# Values estimated by a neural network for possibly hypothetical materials

crystal  space group  theory  volume per atom [Å3/atom]
MgZr9Ga3Sn3Pt5  P-31c  ML-r²SCAN  20.1
NiIrB  Fdd2  ML-r²SCAN  10.9